Properties predicted by machine learning for real and hypothetical materials (not simulated directly):

formula & method & remark & estimated Tauc gap [eV] \\
\hline
a-Ge–Sb–Te–Se (21 at.% Ge, 22 at.% Sb, 5 at.% Te and 52 at.% Se) & ML-r2SCAN with HSE06's shift & a learned potential made the glass; this method failed a lab check & 1.18 \\